crystal, space group, case, method, remark, result
Y10PdAl3, P63/mmc, -, ML-DFT (r2SCAN), -, highest plasma frequency 1.64 eV
Ag2MgHoLiTe4, "P-421m, no. 113", -, ML-r2SCAN+rVV10, 4f levels left out, predicted gap slope with log volume 0.93 eV
Pb2SrO6(0001) surface, "P-31m, no. 162", -, ML-DFT (r2SCAN), -, tensile surface stress averaged over directions -1.03 N/m
MoTaCaC2, "I-4m2, no. 119", -, ML-DFT (r2SCAN), -, reflectance (633 nm) 41.4 %
NiGdRbO3, "Cmcm, no. 63", -, ML-r2SCAN+U, -, electron mass (along c) 10.3 m_e
amorphous Hf52Nb32W16 oxynitride with 63% N, -, -, ML-r2SCAN+rVV10, a learned potential made the glass, mean coordination of the cations 5.57
Bi3SbTe6, "R-3m, no. 166", "point defect I_Te, growth conditions most conducive to defect formation", ML-r2SCAN+rVV10 with HSE06 band edges, further charges may be stable, formation energy with Fermi level at valence band top (charge 0) 1.09 eV
Sr4O3S, Cmmm, -, ML-hybrid DFT (HSE06), -, predicted band gap with spin-orbit coupling 4.02 eV
Ca2Hf3Si6Ru12Pt, "C2/m, no. 12", -, ML-DFT (r2SCAN), -, cohesive energy 6.23 eV/atom
TaMnFe3O8, Cmme, -, ML-r2SCAN+U, -, distance to the next valence band of its spin 0.049 eV
Ru2CaBaO8, "R3, no. 146", -, ML-DFT (r2SCAN), -, predicted least direct gap slope with log volume 0.33 eV
ZnAg2I4, "I-4, no. 82", -, ML-r2SCAN shifted to the HSE06 gap, -, refractive index at 589 nm (along c) 2.23